Formula	Method	Valence offset (film less substrate) [eV]
SrF2(110)/rhombohedral MoS2(0001) heterointerface, lattice match 2	ML-r2SCAN+rVV10 with HSE06 band edges	-3.07